A fitted model's guesses.

When Pd9Mg2Sb (palladium magnesium antimonide) (space group P4/mmm) is calculated with ML-r²SCAN, the ρλ along the worst axis is 15.3 ×10⁻¹⁶ Ω m².
We ran ML-r²SCAN on V5Ni4P4 (vanadium nickel phosphide) (space group I4/m) and found that its ρλ along the worst axis is 23.8 ×10⁻¹⁶ Ω m².
When SrMo6Te8 (strontium molybdenum telluride) (space group R-3) is calculated with ML-r²SCAN, the ρλ along the worst axis is 102 ×10⁻¹⁶ Ω m².
We ran ML-r²SCAN on ordered Ga0.625Al0.375 (space group C2/m) and found that its ρλ along the worst axis is 7.2 ×10⁻¹⁶ Ω m².
When the La-Sc-Ru compound LaSc2Ru (space group P4/mmm) is calculated with ML-r²SCAN, the ρλ along the worst axis is 21.5 ×10⁻¹⁶ Ω m².
When the Ba-Ag-Sn-Rh compound Ba5Ag6Sn5Rh4 (space group R-3m) is calculated with ML-r²SCAN, the ρλ along the worst axis is 75 ×10⁻¹⁶ Ω m².
We ran ML-r²SCAN on the Ni-Cu-Al compound NiCu2Al6 (space group Immm) and found that its ρλ along the worst axis is 9.6 ×10⁻¹⁶ Ω m².
When GaTi3CO (space group P-3m1) is calculated with ML-r²SCAN, the ρλ along the worst axis is 43.0 ×10⁻¹⁶ Ω m².
When IrPdSb4 (iridium palladium antimonide) (space group P21/c) is calculated with ML-r²SCAN, the ρλ along the worst axis is 23.6 ×10⁻¹⁶ Ω m².
We ran ML-r²SCAN on Ta5Cr2Si2Ru2 (space group I4/mcm) and found that its ρλ along the worst axis is 37.0 ×10⁻¹⁶ Ω m².
We ran ML-r²SCAN on the Y-Pd-Zn-Ru compound YPd2ZnRu2 (space group P-3m1) and found that its ρλ along the worst axis is 24.6 ×10⁻¹⁶ Ω m².
When the Pd-Ta compound PdTa5 (space group Cmmm) is calculated with ML-r²SCAN, the ρλ along the worst axis is 13.9 ×10⁻¹⁶ Ω m².
We ran ML-r²SCAN on Ba4Ca3Mg3S4 (space group Cmmm) and found that its ρλ along the worst axis is 144 ×10⁻¹⁶ Ω m².
We ran ML-r²SCAN on the Sc-Ru-Zn compound Sc2RuZn3 (space group R-3m) and found that its ρλ along the worst axis is 13.3 ×10⁻¹⁶ Ω m².
When the Ga-Au-Mn compound Ga5Au4Mn4 (space group I4/m) is calculated with ML-r²SCAN, the ρλ along the worst axis is 21.8 ×10⁻¹⁶ Ω m².
We ran ML-r²SCAN on the La-Rh-Mg compound La2Rh2Mg3 (space group C2/m) and found that its ρλ along the worst axis is 28.8 ×10⁻¹⁶ Ω m².
We ran ML-r²SCAN on YMo4F (space group P6/mmm) and found that its ρλ along the worst axis is 24.9 ×10⁻¹⁶ Ω m².
When YNb2Cu2 (space group I4/mmm) is calculated with ML-r²SCAN, the ρλ along the worst axis is 23.5 ×10⁻¹⁶ Ω m².
We ran ML-r²SCAN on the La-Zr-Pt compound La2Zr3Pt3 (space group Immm) and found that its ρλ along the worst axis is 25.6 ×10⁻¹⁶ Ω m².
We ran ML-r²SCAN on the Ni-Rh-Pt compound NiRh2Pt (space group P4mm) and found that its ρλ along the worst axis is 7.7 ×10⁻¹⁶ Ω m².
We ran ML-r²SCAN on the Y-Au-Al compound Y2Au4Al (space group C2/m) and found that its ρλ along the worst axis is 29.1 ×10⁻¹⁶ Ω m².
When the Zn-Ga compound Zn7Ga (space group C2/m) is calculated with ML-r²SCAN, the ρλ along the worst axis is 9.1 ×10⁻¹⁶ Ω m².
When the La-Ga-Al compound LaGaAl3 (space group I4mm) is calculated with ML-r²SCAN, the ρλ along the worst axis is 14.7 ×10⁻¹⁶ Ω m².
When Ca2Al4GeIn3 (space group P63/mmc) is calculated with ML-r²SCAN, the ρλ along the worst axis is 46.0 ×10⁻¹⁶ Ω m².